At the ML-r2SCAN level, SrSc4Pd5 in P4/mmm shows an interband ε2 (2 eV) of 7.2.
According to ML-r2SCAN, Ga3Th4Si in Pmm2, orthorhombic has an interband ε2 (2 eV) of 21.8.
According to ML-r2SCAN, YMnZnGe2 in I-4m2 has an interband ε2 (2 eV) of 18.4.
At the ML-r2SCAN+rVV10 level, Ca2La4Sb3Pd2 in I4/mmm, tetragonal shows an interband ε2 (2 eV) of 9.4.
At the ML-r2SCAN level, Ti4CSe2 in Cmmm shows an interband ε2 (2 eV) of 15.5.
At the ML-r2SCAN level, Pd3RhGe4 in Pm, monoclinic shows an interband ε2 (2 eV) of 22.4.
At the ML-r2SCAN level, CoNi2Y in F-43m, cubic shows an interband ε2 (2 eV) of 20.4.
According to ML-r2SCAN+rVV10, Zn2NiBa6 in C2/m, monoclinic has an interband ε2 (2 eV) of 9.5.
At the ML-r2SCAN level, La10Sc6NbCu7 in Cmmm shows an interband ε2 (2 eV) of 19.0.
According to ML-r2SCAN, InCu4Ca in Cmcm, orthorhombic has an interband ε2 (2 eV) of 9.4.
At the ML-r2SCAN level, Sc2ZrHf3As5 in Pm-3n, cubic shows an interband ε2 (2 eV) of 10.5.
At the ML-r2SCAN level, Ta8Cr3OsC9 in I4mm shows an interband ε2 (2 eV) of 20.0.
According to ML-r2SCAN, In2Pt3Sr in P6/mmm, hexagonal has an interband ε2 (2 eV) of 12.3.
At the ML-r2SCAN level, Hf2TbGe2 in I4/mmm, tetragonal shows an interband ε2 (2 eV) of 16.8.
At the ML-r2SCAN level, Ru3MnNb4 in P321, trigonal shows an interband ε2 (2 eV) of 37.4.
At the ML-r2SCAN level, ZnCuCa in P-62m, hexagonal shows an interband ε2 (2 eV) of 10.6.
According to ML-r2SCAN, W2Hf2C3 in C2/m, monoclinic has an interband ε2 (2 eV) of 17.9.
At the ML-r2SCAN level, Sc3Ag4Si4 in Immm shows an interband ε2 (2 eV) of 20.9.
According to ML-r2SCAN, Hf5Sc2KN8 in R-3m, rhombohedral has an interband ε2 (2 eV) of 1.43.
According to ML-r2SCAN+rVV10, Bi3SbN4 in Pm-3m has an interband ε2 (2 eV) of 18.4.
According to ML-r2SCAN, Ir5Ti4Hf in P4/mmm, tetragonal has an interband ε2 (2 eV) of 25.9.
At the ML-r2SCAN level, AgPdTb2 in Fm-3m, cubic shows an interband ε2 (2 eV) of 6.37.
According to ML-r2SCAN+rVV10, GaCuZrBa in R3m, rhombohedral has an interband ε2 (2 eV) of 14.8.
According to ML-r2SCAN+rVV10, HfTiBiSb in P-6m2 has an interband ε2 (2 eV) of 16.8.
At the ML-r2SCAN level, LiPt6Pd5 in Immm, orthorhombic shows an interband ε2 (2 eV) of 19.6.
According to ML-r2SCAN, RhMg4Sc in Pmma, orthorhombic has an interband ε2 (2 eV) of 14.5.
According to ML-r2SCAN, Ni5Po3S2 in R3m, rhombohedral has an interband ε2 (2 eV) of 16.8.
At the ML-r2SCAN level, Zn2AuNi3 in P4/mmm, tetragonal shows an interband ε2 (2 eV) of 14.2.
At the ML-r2SCAN level, V2Sn3N6 in I4/mmm, tetragonal shows an interband ε2 (2 eV) of 8.1.
At the ML-r2SCAN level, LaY2Li2B2N3 in Cmc21 shows an interband ε2 (2 eV) of 5.99.
According to ML-r2SCAN, IrY3Se in Cmcm, orthorhombic has an interband ε2 (2 eV) of 9.9.
According to ML-r2SCAN, Y2As3Ge in Fmmm, orthorhombic has an interband ε2 (2 eV) of 13.7.